# Predictions of a model fitted to DFT for real and hypothetical materials (not calculations)

Within ML-r2SCAN and r2SCAN+rVV10, InBiSe3 in Ama2 is found to have an ionic dielectric constant ε_ion of 12.7.
GaCu2Sr2 in C2/c was studied in ML-r2SCAN, where its spectral reflectance R(λ) at 633 nm equals 65.4 %.
ReBeSr2N4 in P21/m was studied in ML-r2SCAN, where its mass density equals 6.16 g/cm^3.
Within ML-r2SCAN+rVV10, Cs4Pt3O9Te2 in P31m is found to have a m*h,∥c of 9.7 m_e.
A Zr dopant on a Gd site (Zr_Gd) in GdSF in R-3m (in the growth that favours it most) was studied in ML-r2SCAN with HSE06 band edges (remark: further charges may be stable), where its ΔEf(q = -1) with the Fermi energy at the VBM equals 4.29 eV.
Within ML-r2SCAN, SnAu3Mg2Ag3 in Amm2 is found to have a plasma frequency along the direction where it is lowest of 5.66 eV.
Within ML-r2SCAN, Sc4Ga3Ni49Ag8Se14 in P-6m2 is found to have a spin polarization of the density of states at the Fermi level of -28 %.
Within ML-r2SCAN+U, Mg3TiO9 in Cc is found to have a shear wave velocity of 4.27 km s⁻¹.
Within ML-r2SCAN, InPd12Ru3 in P4/mmm is found to have an average volume per atom of 15.0 Å3/atom.
Mg3Nb2O8 in Cmce was studied in ML-r2SCAN shifted to the HSE06 gap, where its refractive index for 589 nm light polarised parallel to the c-axis equals 1.93.
Within ML-r2SCAN+rVV10 and r2SCAN, SnRuAgBaSe4 in C2 is found to have a max. e31,f (clamped film) of 0.64 C/m².
Within ML-r2SCAN+rVV10, AlCa11P9 (010) in Iba2 is found to have an azimuthally averaged tensile surface stress of -0.01 N/m.
Within ML-r2SCAN, Y2ScRh3 in P4/mmm is found to have a C66 of 41.4 GPa.
the interface between Ti(0001) and B-terminated ReB2(0001) was studied in ML-r2SCAN+rVV10 (remark: this method failed a lab check), where its angle of contact equals 0 °.
Ca3HfPd4 in P4/mmm was studied in ML-r2SCAN, where its real part of the dielectric function at 633 nm equals -9.7.
Ba2La4Nb3O2 in I4/mmm was studied in ML-r2SCAN+rVV10, where its density of states at the Fermi energy equals 0.75 per eV per atom.